# Estimates from a network trained on simulations for possibly hypothetical materials (not calculations)

TcS3F (P21/c)
functional: ML-r2SCAN and r2SCAN+rVV10
static permittivity: 8.8

Cs4Hg3F10 (C2)
functional: ML-r2SCAN and HSE06
static permittivity: 9.8

Cr2V2OF6 (Fd-3m)
functional: ML-r2SCAN+U and HSE06
static permittivity: 7.0

monoclinic erbium oxyhydroxide
functional: ML-r2SCAN and HSE06
static permittivity: 13.9

orthorhombic sodium pertechnetate (NaTcO$_{4}$) (Pnma, orthorhombic)
functional: ML-r2SCANh
static permittivity: 5.86

tetragonal Ga$_{4}$SiS$_{4}$ (I$\bar{4}$, tetragonal)
functional: ML-HSEsol
static permittivity: 10.1

orthorhombic KU$_{2}$S$_{6}$ (Cmc2$_{1}$, orthorhombic)
functional: ML-DFT-r2SCAN
static permittivity: 16.6

orthorhombic Sn$_{2}$CoF$_{6}$ (Cmce, orthorhombic)
functional: ML-DFT-r2SCAN
static permittivity: 18.0

trigonal Ba$_{5}$Nb$_{4}$O$_{15}$ (P$\bar{3}$m1, trigonal)
functional: ML-r2SCANh
static permittivity: 58.6

tetragonal cadmium gallium telluride (CdGa$_{2}$Te$_{4}$) (I$\bar{4}$, tetragonal)
functional: ML-r2SCAN and r2SCAN+rVV10
static permittivity: 11.4

monoclinic CoAs$_{2}$O$_{6}$ (C2/m, monoclinic)
functional: ML-PBEsol+U
static permittivity: 11.5

monoclinic Mg$_{3}$In$_{2}$S$_{6}$ (C2/m, monoclinic)
functional: ML-r2SCAN and r2SCAN+rVV10
static permittivity: 19.4

monoclinic FeC$_{2}$O$_{4}$·2H$_{2}$O (C2/c, monoclinic)
functional: ML-r2SCAN+U+rVV10 and HSE06
static permittivity: 5.00

MgVTa4O12 (C2/c)
functional: ML-r2SCAN+U and HSE06
static permittivity: 19.3

MnSbS2Cl (Pnma)
functional: ML-r2SCAN+rVV10 and PBEsol+U
static permittivity: 28.2

monoclinic Ca$_{2}$Al$_{2}$SnO$_{7}$ (P2$_{1}$, monoclinic)
functional: ML-DFT-r2SCAN
static permittivity: 11.9